Machine-learning estimates, not calculations

Q: What does surrogate r²SCAN+rVV10 give for cubic TiW(100) [bcc (100)] on top of hexagonal Re(0001)?
A: The work of separation W$_{sep}$ is 4.87 J/m^2.

Q: What does surrogate r²SCAN+rVV10 give for trigonal Ta$_2$C(10-10) on top of cubic TiIr$_3$(100)?
A: The work of separation W$_{sep}$ is 6.47 J/m^2.

Task: estimate the surrogate r²SCAN+rVV10 result for R-3m RbErS2(0001) on F-43m BAs(111)B.
Answer: work of separation W$_{sep}$ 0.4 J/m^2

Q: What does surrogate r²SCAN+rVV10 give for cubic LaZn(111) on top of α-Ti$_2$Se(010)?
A: The work of separation W$_{sep}$ is 2.29 J/m^2.

Task: estimate the surrogate r²SCAN+rVV10 result for Fm-3m TbTe(100) on P42/mnm RuO2(110).
Answer: work of separation W$_{sep}$ 2.9 J/m^2

Q: What does surrogate r²SCAN+rVV10 give for hexagonal Zr$_5$Al$_3$C(10-10) on top of fcc Pd(100)?
A: The work of separation W$_{sep}$ is 5.14 J/m^2.

Task: estimate the surrogate r²SCAN+rVV10 result for L12 ThRh$_3$(100) on top of cubic Pd$_3$Sn(110).
Answer: work of separation W$_{sep}$ 3.81 J/m^2

Q: What does surrogate r²SCAN+rVV10 give for bcc K(110) on top of tetragonal Sr$_2$ZnN$_2$(110) (remark: this method failed a lab check: work of separation)?
A: The work of separation W$_{sep}$ is 0.44 J/m^2.

Task: estimate the surrogate r²SCAN+rVV10 result for bcc Cs(111) on top of trigonal Sb$_2$Te(0001).
Answer: work of separation W$_{sep}$ 0.67 J/m^2

Task: estimate the surrogate r²SCAN+rVV10 result for I-42d ZnSnP2(100) on Cc Ga2Se3(010).
Answer: work of separation W$_{sep}$ 0.73 J/m^2

Q: What does surrogate r²SCAN+rVV10 give for orthorhombic Zr$_3$AlN(001) on top of trigonal Cs$_2$PtC$_2$(10-10) (remark: this method failed a lab check: work of separation)?
A: The work of separation W$_{sep}$ is 1.15 J/m^2.

Q: What does surrogate r²SCAN+rVV10 give for tetragonal WB(001) on top of cubic AlSb(110) (remark: this method failed a lab check: work of separation)?
A: The work of separation W$_{sep}$ is 1.64 J/m^2.

Q: What does surrogate r²SCAN+rVV10 give for orthorhombic MgB$_4$(100) on top of cubic PbS(111)?
A: The work of separation W$_{sep}$ is 0.98 J/m^2.

Q: What does surrogate r²SCAN+rVV10 give for cubic LaRh$_2$(100) on top of cubic CoSi$_2$(110)?
A: The work of separation W$_{sep}$ is 3.77 J/m^2.

Q: What does surrogate r²SCAN+rVV10 give for I41md NbAs(103) on Fd-3m Si(111) (remark: this method failed a lab check: work of separation)?
A: The work of separation W$_{sep}$ is 2.04 J/m^2.

Q: What does surrogate r²SCAN+rVV10 give for Pm-3m TiIr3(110) on Fm-3m TiN(100)?
A: The work of separation W$_{sep}$ is 3.01 J/m^2.

Task: estimate the surrogate r²SCAN+rVV10 result for fcc Pt(110) on top of tetragonal Cr$_5$B$_3$(101).
Answer: work of separation W$_{sep}$ 5.28 J/m^2

Task: estimate the surrogate r²SCAN+rVV10 result for orthorhombic W$_2$C(101) on top of rhombohedral Bi$_4$Te$_3$(10-11) (remark: this method failed a lab check: work of separation).
Answer: work of separation W$_{sep}$ 2.17 J/m^2

Task: estimate the surrogate r²SCAN+rVV10 result for hexagonal Sr(0001) on top of wurtzite-stannite Cu$_2$ZnSiS$_4$(010) (remark: this method failed a lab check: work of separation).
Answer: work of separation W$_{sep}$ 0.95 J/m^2

Task: estimate the surrogate r²SCAN+rVV10 result for cubic ZrN(100) on top of cubic AuZn(110).
Answer: work of separation W$_{sep}$ 2.02 J/m^2

Q: What does surrogate r²SCAN+rVV10 give for cubic Fe(111) on top of hexagonal PbI$_2$(0001) (remark: this method failed a lab check: work of separation)?
A: The work of separation W$_{sep}$ is 0.92 J/m^2.

Task: estimate the surrogate r²SCAN+rVV10 result for hexagonal PtSb(10-11) on top of cubic PbTe(100) (remark: this method failed a lab check: work of separation).
Answer: work of separation W$_{sep}$ 1.11 J/m^2

Task: estimate the surrogate r²SCAN+rVV10 result for body-centered tetragonal In(110) on top of rhombohedral TlBiTe$_2$(10-14) (remark: this method failed a lab check: work of separation).
Answer: work of separation W$_{sep}$ 0.63 J/m^2

Q: What does surrogate r²SCAN+rVV10 give for monoclinic Nb$_2$Se(001) on top of trigonal Sc$_2$C(0001)?
A: The work of separation W$_{sep}$ is 2.19 J/m^2.